{"compound": "amorphous As22Al11Se67", "method": "an ML model of a learned potential", "volumetric mass density [g/cm³]": 4.12}
{"compound": "amorphous Ge28Sb9Si8Se42S13", "method": "an ML model of a learned potential", "volumetric mass density [g/cm³]": 4.14}
{"compound": "amorphous Si71Al19Y10 oxide", "method": "an ML model of a learned potential", "volumetric mass density [g/cm³]": 2.55}
{"compound": "amorphous Sb25Ga20Si15Se40", "method": "an ML model of a learned potential", "volumetric mass density [g/cm³]": 4.69}
{"compound": "amorphous Si80Ta11Y9 oxide", "method": "an ML model of a learned potential", "volumetric mass density [g/cm³]": 2.97}
{"compound": "a-Se57S22Ge21", "method": "an ML model of a learned potential", "volumetric mass density [g/cm³]": 3.49}
{"compound": "a-Te52Sb30As18", "method": "an ML model of a learned potential", "volumetric mass density [g/cm³]": 5.88}
{"compound": "a-Si0.84Ti0.16O1.24N0.51", "method": "an ML model of a learned potential", "volumetric mass density [g/cm³]": 2.66}
{"compound": "a-Si0.71Mg0.29O1.16N0.37", "method": "an ML model of a learned potential", "volumetric mass density [g/cm³]": 2.63}
{"compound": "a-S52As42Ga6", "method": "an ML model of a learned potential", "volumetric mass density [g/cm³]": 3.28}
{"compound": "a-Si0.86Mg0.14O1.01N0.57", "method": "an ML model of a learned potential", "volumetric mass density [g/cm³]": 2.64}
{"compound": "amorphous S42Y40Pt18 oxide", "method": "an ML model of a learned potential", "volumetric mass density [g/cm³]": 4.17}
{"compound": "a-Te43Ge27Si17S13", "method": "an ML model of a learned potential", "volumetric mass density [g/cm³]": 4.31}
{"compound": "a-S66Sb20Ge11Y3", "method": "an ML model of a learned potential", "volumetric mass density [g/cm³]": 3.37}
{"compound": "a-Si0.82Al0.18O1.02N0.6", "method": "an ML model of a learned potential", "volumetric mass density [g/cm³]": 2.66}
{"compound": "a-Al2O3–SiO2–SrO (34.2 mol% Al2O3, 47 mol% SiO2, 18.8 mol% SrO)", "method": "an ML model of a learned potential", "volumetric mass density [g/cm³]": 2.86}